Machine-learning estimates for materials that may not exist.

With ML-r2SCAN+rVV10 with HSE06 band edges, we obtain for the zirconium carbide (100)/1L-GeS junction (remark: this method failed a lab check) an electron barrier of 1.21 eV. With ML-r2SCAN+rVV10 with HSE06 band edges, we obtain for the ruthenium(10-11)/1L-GeS junction (remark: this method failed a lab check) an electron barrier of 0.79 eV. Calculations on the tantalum carbide (100)/1L-Bi2Se3 junction with ML-r2SCAN+rVV10 with HSE06 band edges (remark: this method failed a lab check) yield an electron barrier of -0.89 eV. With ML-r2SCAN+rVV10 with HSE06 band edges, we obtain for the iridium(110)/1L-ZrNCl junction (remark: this method failed a lab check) an electron barrier of 0.12 eV. With ML-r2SCAN+rVV10 with HSE06 band edges, we obtain for the Ta2Se/1L-WSi2N4 junction (remark: this method failed a lab check) an electron barrier of 0.84 eV. With ML-r2SCAN+rVV10 with HSE06 band edges, we obtain for the rhenium(0001)/1L-TiS3 junction (remark: this method failed a lab check) an electron barrier of 0.02 eV. Calculations on monolayer WS2 on NiSi2(111) with ML-r2SCAN+rVV10 with HSE06 band edges (remark: this method failed a lab check) yield an electron barrier of 0.75 eV. With ML-r2SCAN+rVV10 with HSE06 band edges, we obtain for the zirconium silicon telluride/1L-MoS2 junction (remark: this method failed a lab check) an electron barrier of 0.81 eV. Calculations on monolayer GeSe on Cd(10-10) with ML-r2SCAN+rVV10 with HSE06 band edges (remark: this method failed a lab check) yield an electron barrier of 0.76 eV. Calculations on the thallium(10-10)/1L-PtSe2 junction with ML-r2SCAN+rVV10 with HSE06 band edges (remark: this method failed a lab check) yield an electron barrier of 0.62 eV. With ML-r2SCAN+rVV10 with HSE06 band edges, we obtain for the silver(111)/1L-MoSi2N4 junction (remark: this method failed a lab check) an electron barrier of 0.12 eV. With ML-r2SCAN+rVV10 with HSE06 band edges, we obtain for the antimony(01-12)/1L-WSSe (S side down) junction (remark: this method failed a lab check) an electron barrier of 0.38 eV. Calculations on the indium(101)/1L-MoS2 junction with ML-r2SCAN+rVV10 with HSE06 band edges (remark: this method failed a lab check) yield an electron barrier of 0.24 eV. With ML-r2SCAN+rVV10 with HSE06 band edges, we obtain for monolayer BiOBr on Ni(100) (remark: this method failed a lab check) an electron barrier of -0.50 eV. Calculations on monolayer MoSe2 on Ag(111) with ML-r2SCAN+rVV10 with HSE06 band edges (remark: this method failed a lab check) yield an electron barrier of 0.46 eV. Calculations on the aluminum(111)/1L-WSSe (S side down) junction with ML-r2SCAN+rVV10 with HSE06 band edges (remark: this method failed a lab check) yield an electron barrier of 0.38 eV.